Machine-learning estimates (not simulated directly)

MgCO$_{3}$(10$\bar{1}$4) covered by Pt$_{3}$Sn(111)
functional: ML-r2SCAN+rVV10
remark: this method failed a lab check
work of separation: 0.50 J m-2

YF$_{3}$(001) covered by Sn(100)
functional: ML-r2SCAN+rVV10
remark: this method failed a lab check
work of separation: 0.41 J m-2